Surrogate-model predictions

Within ML-predicted r²SCAN+rVV10, Hf2Ge(112) on a Li2CeN2(0001) substrate (remark: this method failed a lab check: work of separation) is found to have an interface separation energy of 1.65 J m-2.

Within ML-predicted r²SCAN+rVV10, P-3m1 BaMg2Bi2(0001) on R-3m NaHF2(01-12) is found to have an interface separation energy of 0.62 J m-2.

HfRu(111) on a SrHg(100) substrate was studied in ML-predicted r²SCAN+rVV10, where its interface separation energy equals 2.78 J m-2.

CuGaSe2(101) on a SrY2O4(101) substrate was studied in ML-predicted r²SCAN+rVV10, where its interface separation energy equals 0.66 J m-2.